Surrogate-model predictions

Crystal, System, Theory, Remark, E_C − ε(-2/-4) [eV]
wurtzite AlN, first-neighbour pair formed by the K_i defect and substitutional C on the Al site, ML-HSE06, shallow levels aren't counted, 0.32